Estimates, from a fitted model

Table. ML-estimated bandgap [eV].
Ag3SBr0.66I0.34: 1.03
K₂Zn₃Te₃.₂Se₀.₈: 2.44
ZnIn₂O₄: 3.07
Cu₂ZnSn₀.₂₈Si₀.₇₂Se₄: 1.68
Ru₀.₉₆S₁.₉₂Rh₀.₀₄: 1.33
Ag₃SBr₀.₃Cl₀.₇: 1.23
Ag₆CaSe₄: 0.78
MgBiClO2: 3.69
CsZn₂BBr₂O₃: 5.95
CeNbSe₄: 1.09
Si0.94C0.06Os: 0.56
LiAg₃ZrSe₄: 1.91
Ag3TeClO4: 1.97
Si2O2NI (C2/c): 5.05
Ca₂Sb₀.₇₃Nb₁.₂₇O₇ (P2₁, #4): 3.83
Ge6Cl10O7: 5.16
CuAu0.85Rb0.15Se4: 0.78
Na₀.₄Ag₀.₆Bi₂AuO₅: 2.07
Rb₀.₉₇K₀.₀₃Be₂BO₃F₂ (R32, #155): 8.44
RbCaCl3 (P63/mmc): 7.81
ScTlO₂: 2.55
AgCl2Rb: 4.09
RbCsCuCl4: 1.98
Rb₁.₅K₁.₅AgO₂: 2.37
SeS₃.₆N₃Cl₅O₀.₄: 2.67
BaGd₂B₂O₇ (R32, #155): 5.81
Ca3Mo2N6: 1.90
AgGaZr₃O₈: 4.05
Y₄GaBiS₉: 1.99
Er(YO2)3: 5.45
Rb₅Ti₆CuSe₂₇: 1.04
TbFeTeN: 0.66